Rough figures, taken from calculations and perturbed at random

Compound	Symmetry	Case	Theory	Remark	Result
rutile titania	-	interstitial gold (Auᵢ) diffusion, triply positive	approximate r²SCAN	The test that the top is a first-order saddle didn't settle	barrier to migration in the [0 0 1] direction 1 eV
ZnTe (zinc telluride)	-	zinc-vacancy-assisted migration of zinc-site beryllium, doubly negative	approximate HSE	-	migration barrier in all three dimensions 2.06 eV
3C-silicon carbide	-	interstitial tin (Snᵢ) diffusion, doubly positive	approximate r²SCAN	The final single points moved r2SCAN's barrier by +0.29 eV, so it depends on the k-points, or on which electronic state a run finds; In r2SCAN another form that isn't compact lies up to 0.3 eV below the one that the barrier counts from; At the lowest form or the saddle a carrier is only weakly bound, and spreads over much of the supercell; At the highest saddle the closed shell isn't the lowest electronic state	migration barrier in all three dimensions 3.78 eV
GaP	F-43m	vanadium migration by the interstitial mechanism, zinc-blende, charge 0, unpaired electrons: 5	approximate r²SCAN	-	migration barrier in all three dimensions 0.59 eV
hexagonal lanthanum(III) oxide	-	interstitial tungsten (Wᵢ) diffusion, net charge +6	approximate r²SCAN	-	migration energy in the (0 0 1) plane 2.16 eV